Estimates, from a fitted model

ML-estimated index of refraction of Si2Cd4Y2O11 is 1.88 at RT.

In what follows, the ML-estimated refractive index of Ba3Mn2WO9 is taken as 2.2.